Machine-learning estimates, not calculations

alpha-quartz SiO₂ [P3₂21], defect pair of Li at an interstitial site and K at an interstitial site | ML-estimated hybrid DFT (HSE06) (remark: shallow levels aren't counted) | (0/+2) transition level above the valence band: 5.03 eV
bixbyite Sc₂O₃, defect pair of a missing O atom and a substitutional Nb impurity at the Sc site | ML-hybrid DFT (HSE06) (remark: shallow levels aren't counted) | (−1/0) acceptor level above the valence band: 5.17 eV
w-AlN, defect pair of a substitutional Mo impurity at the Al site and a substitutional Li impurity at the Al site | ML-hybrid DFT (HSE06) (remark: shallow levels aren't counted) | (−1/0) acceptor level above the valence band: 2.92 eV
tetragonal SrTiO₃, defect pair of Fe at an interstitial site and a substitutional Sc impurity at the Sr site | ML-estimated hybrid DFT (HSE06) (remark: shallow levels aren't counted) | (+4/+5) transition level above the valence band: 0.35 eV
hexagonal BN, defect pair of a substitutional Zr impurity at the B site and a substitutional La impurity at the B site | surrogate hybrid DFT (HSE06) (remark: shallow levels aren't counted) | (+1/+2) double donor level above the valence band: 0.75 eV
monoclinic ZrO2 [P21/c], La on Zr's site next to interstitial O | ML-estimated hybrid DFT (HSE06) (remark: shallow levels aren't counted) | (+1/+2) double donor level above the valence band: 0.56 eV
zinc-blende GaP, defect pair of a substitutional O impurity at the P site and a substitutional Be impurity at the Ga site | ML-predicted hybrid DFT (HSE06) (remark: shallow levels aren't counted) | (−2/0) transition level above the valence band: 1.87 eV
wurtzite GaN [P6₃mc], defect pair of Co at an interstitial site and Co at an interstitial site | ML-hybrid DFT (HSE06) (remark: shallow levels aren't counted) | (+2/+4) transition level above the valence band: 0.82 eV
A-La₂O₃, defect pair of a substitutional F impurity at the O site and a substitutional As impurity at the La site | ML-estimated hybrid DFT (HSE06) (remark: shallow levels aren't counted) | (−1/+1) transition level above the valence band: 3.63 eV
ZrSiO4 [I41/amd], Cd on Si's site next to interstitial N | ML-predicted hybrid DFT (HSE06) (remark: shallow levels aren't counted) | (−2/−1) double acceptor level above the valence band: 3.7 eV
HfZrO₄ [Pc], defect pair of a Zr interstitial and a substitutional Sr impurity at the Zr site, compositionally ordered alloy | surrogate hybrid DFT (HSE06) (remark: shallow levels aren't counted) | (−2/−1) double acceptor level above the valence band: 4.73 eV
cassiterite (SnO₂), defect pair of N at an interstitial site and a substitutional S impurity at the O site | estimated hybrid DFT (HSE06) (remark: shallow levels aren't counted) | (−1/0) acceptor level above the valence band: 2.39 eV
InGaZnO₄ [P2/m], defect pair of a substitutional P impurity at the In site and a substitutional I impurity at the O site, compositionally ordered alloy | ML-estimated hybrid DFT (HSE06) (remark: shallow levels aren't counted) | (+1/+3) transition level above the valence band: 2.19 eV
sinoite (Si₂N₂O), defect pair of a substitutional P impurity at the Si site and a substitutional Ga impurity at the O site | estimated hybrid DFT (HSE06) (remark: shallow levels aren't counted) | (0/+1) donor level above the valence band: 2.28 eV
diamond cubic Si, defect pair of vanadium at an interstitial site and a substitutional Ga impurity | ML-hybrid DFT (HSE06) (remark: shallow levels aren't counted) | (0/+1) donor level above the valence band: 0.88 eV
β-Ga2O3 [C2/m], Si on O's site next to interstitial C | ML-estimated hybrid DFT (HSE06) (remark: shallow levels aren't counted) | (+4/+6) transition level above the valence band: 1.31 eV
CaF2 [Fm-3m], B on Ca's site next to N on F's site | estimated hybrid DFT (HSE06) (remark: shallow levels aren't counted) | (0/+1) donor level above the valence band: 3.21 eV
4H-SiC [P63mc], F on C's site next to interstitial Be | estimated hybrid DFT (HSE06) (remark: shallow levels aren't counted) | (+2/+3) triple donor level above the valence band: 1.18 eV
c-In₂O₃, defect pair of a substitutional Si impurity at the O site and a substitutional Be impurity at the In site | ML-hybrid DFT (HSE06) (remark: shallow levels aren't counted) | (+1/+3) transition level above the valence band: 2.33 eV
α-Al₂O₃, defect pair of an O interstitial and a substitutional Be impurity at the Al site | ML-estimated hybrid DFT (HSE06) (remark: shallow levels aren't counted) | (+1/+2) double donor level above the valence band: 0.5 eV
ZB GaAs, defect pair of a substitutional Si impurity at the As site and a substitutional Na impurity at the Ga site | estimated hybrid DFT (HSE06) (remark: shallow levels aren't counted) | (−1/0) acceptor level above the valence band: 0.21 eV
diamond (C), defect pair of Cu at an interstitial site and Be at an interstitial site | ML-predicted hybrid DFT (HSE06) (remark: shallow levels aren't counted) | (−1/0) acceptor level above the valence band: 4.9 eV
cubic Y₂O₃ [Ia-3], defect pair of a substitutional P impurity at the Y site and a substitutional Nb impurity at the Y site | ML-hybrid DFT (HSE06) (remark: shallow levels aren't counted) | (−3/−2) triple acceptor level above the valence band: 5.38 eV
diamond-cubic Ge [Fd-3m], defect pair of a substitutional In impurity and a substitutional H impurity | ML-estimated hybrid DFT (HSE06) (remark: shallow levels aren't counted) | (−4/−3) transition level above the valence band: 0.43 eV
rutile GeO₂, defect pair of a substitutional Ga impurity at the O site and a substitutional F impurity at the O site | estimated hybrid DFT (HSE06) (remark: shallow levels aren't counted) | (+4/+6) transition level above the valence band: 0.71 eV
2H-WSe₂ [P6₃/mmc], defect pair of a substitutional Mo impurity at the W site and a substitutional La impurity at the W site | ML-estimated hybrid DFT (HSE06) (remark: shallow levels aren't counted) | (−2/−1) double acceptor level above the valence band: 1.01 eV
monoclinic HfO2 [P21/c], interstitial Li next to interstitial O | estimated hybrid DFT (HSE06) (remark: shallow levels aren't counted) | (−1/+1) transition level above the valence band: 2.12 eV
zinc-blende SiGe, defect pair of Co at an interstitial site and a substitutional F impurity at the Si site, compositionally ordered alloy | estimated hybrid DFT (HSE06) (remark: shallow levels aren't counted) | (−1/0) acceptor level above the valence band: 1 eV
rock-salt MgO, defect pair of a substitutional Zr impurity at the Mg site and a substitutional Zr impurity at the Mg site | ML-hybrid DFT (HSE06) (remark: shallow levels aren't counted) | (0/+1) donor level above the valence band: 5.51 eV
HfSiO₄ [I4₁/amd], defect pair of a substitutional Sc impurity at the Si site and a substitutional Ni impurity at the Si site | surrogate hybrid DFT (HSE06) (remark: shallow levels aren't counted) | (−4/−3) transition level above the valence band: 7 eV
wurtzite ZnO [P6₃mc], defect pair of a substitutional P impurity at the O site and a substitutional Cu impurity at the Zn site | estimated hybrid DFT (HSE06) (remark: shallow levels aren't counted) | (+1/+2) double donor level above the valence band: 0.58 eV